| Compound | Symmetry | Case | Method | Ionisation energy [eV] |
|---|---|---|---|---|
| rhombohedral AgScTe₂ (01-18) | #166 | - | ML-r²SCAN+rVV10 | 5.12 |
| rhombohedral KLaTe₂ (0001) | #166 | - | ML-r²SCAN+rVV10 | 2.66 |
| monoclinic Na₂Mg₂Al(PO₄)₃ (100) | #5 | - | ML-r²SCAN | 6.65 |
| hexagonal AlP (10-10) | #186 | - | ML-r²SCAN+rVV10 | 5.93 |
| triclinic Na₃V(SO₄)₃ (-122) | #2 | - | ML-r²SCAN+U | 6.02 |
| orthorhombic Hg₄P₂Se₃ (110) | #17 | - | ML-r²SCAN+rVV10 | 5.45 |
| Na2S | Pnma | (100) surface | ML-r²SCAN+rVV10 | 3.49 |
| tetragonal BaReO₄ (211) | #88 | - | ML-r²SCAN+rVV10 | 3.78 |
| orthorhombic Au₃PSe₄ (120) | #31 | - | ML-r²SCAN | 5.30 |
| Na7BiO6 | R3 | (10-17) surface | ML-r²SCAN | 3.56 |
| tetragonal Li₂CdF₄ (110) | #91 | - | ML-r²SCAN+U | 7.84 |
| K2CrSbTe3Se | F-43m | (100) surface | ML-r²SCAN | 4.51 |
| hexagonal ordered Al₀.₇₅Ga₀.₂₅N (11-20) | #169 | - | ML-r²SCAN | 5.76 |
| monoclinic SrNbF₇ (010) | #11 | - | ML-r²SCAN | 9.72 |
| triclinic ordered ReSe₁.₅Te₀.₅ (011) | #2 | - | ML-r²SCAN+rVV10 | 5.11 |
| trigonal YMg₃AsP₂ (0001) | #164 | - | ML-r²SCAN | 3.81 |
| Cr4HO6 | R3 | (10-17) surface | ML-r²SCAN+U | 5.03 |
| orthorhombic Cs₂ZrSe₃ (111) | #63 | - | ML-r²SCAN+rVV10 | 4.30 |
| SnGe4S6 | F-43m | (100) surface | ML-r²SCAN+rVV10 | 5.55 |
| orthorhombic Rb₂CrSe₂ (121) | #71 | - | ML-r²SCAN+rVV10 | 2.98 |
| monoclinic RbSbTeS (001) | #11 | - | ML-r²SCAN+rVV10 | 4.57 |
| MgGa2Se4 | P-3m1 | (0001) surface | ML-r²SCAN+rVV10 | 5.18 |
| trigonal KNaCeF₆ (10-11) | #147 | - | ML-r²SCAN | 8.59 |
| La2AlN3 | C2/c | (10-1) surface | ML-r²SCAN+rVV10 | 3.17 |
| monoclinic LiCrP₂O₇ (20-1) | #5 | - | ML-r²SCAN+U | 7.00 |
| Li2MnCl6 | R-3 | (11-20) surface | ML-r²SCAN+rVV10 | 7.92 |
| Zn2InTaO6 | R3 | (2-1-13) surface | ML-r²SCAN+U+rVV10 | 6.71 |
| monoclinic Pb₂NiSeO₆ (001) | #12 | - | ML-r²SCAN | 5.25 |
| monoclinic CrAl₃O₆ (10-1) | #14 | - | ML-r²SCAN | 5.63 |
| tetragonal HfGeO₄ (101) | #113 | - | ML-r²SCAN | 7.62 |
| Ru2Y2O7 | Fd-3m | (211) surface | ML-r²SCAN | 4.29 |
| rhombohedral Li₃GdAs₂ (0001) | #166 | - | ML-r²SCAN | 3.09 |